Surrogate-model predictions

1. θ-Al2O3, substitutional La on the Al site paired with substitutional As on the Al site at nearest-neighbour distance: estimated HSE06 (remark: shallow levels aren't counted) depth of the 0/-2 level below the CBM 0.9 eV